Machine-learning estimates, not calculations

1. β-Si3N4 in P63/m, Ag on Si's site next to C on N's site: surrogate HSE06 (remark: shallow levels aren't counted) charge-state transition level (+/2+) referenced to the VBM 0.34 eV
2. HfZrO4 in Pc, F on O's site next to Zn on Hf's site, an ordered alloy: ML-estimated HSE06 association energy (F<sub>O</sub><sup>•</sup> + Zn<sub>Hf</sub><sup>×</sup> → (F<sub>O</sub>-Zn<sub>Hf</sub>)<sup>•</sup>, positive if bound) 0.53 eV
3. zinc-blende SiC, complex of Te on the Si site and a Si-site vacancy: ML-estimated HSE06 association energy (neutral pair from neutral constituents, positive if bound) 3 eV
4. 2H-WSe<sub>2</sub>, complex of Re on the W site and Re on the W site: ML-predicted HSE06 association energy (n-type limit, E<sub>F</sub> = E<sub>c</sub>, positive if bound) 0.39 eV
5. wurtzite AlN in No. 186, complex of As on the N site and Fe on the Al site: ML-HSE06 (remark: shallow levels aren't counted) charge-state transition level (-/0) under the CBM 2.18 eV
6. monoclinic HfO<sub>2</sub>, complex of Te on the O site and a Cu interstitial: estimated HSE06 (remark: shallow levels aren't counted) charge-state transition level (6+/8+) under the CBM 5.16 eV
7. hexagonal GaN, complex of Na on the Ga site and a Ga-site vacancy: ML-estimated HSE06 association energy (Na<sub>Ga</sub>′ + V<sub>Ga</sub><sup>×</sup> → (Na<sub>Ga</sub>-V<sub>Ga</sub>)′, positive if bound) 1.72 eV
8. alpha-quartz SiO<sub>2</sub>, complex of a F interstitial and a K interstitial: ML-HSE06 (remark: shallow levels aren't counted) charge-state transition level (0/+) referenced to the VBM 0.93 eV